A neutral O vacancy in Mg6TiO8 [Fm-3m] (O-rich) was studied in ML-r²SCAN, where its unrelaxed defect formation energy equals 6.9 eV. A neutral Ag monovacancy (V_Ag) in intermetallic MgPd12Ag3 [P4/mmm, No. 123] (μ_Ag at the Ag-rich limit) was studied in ML-r²SCAN, where its unrelaxed defect formation energy equals 1.56 eV.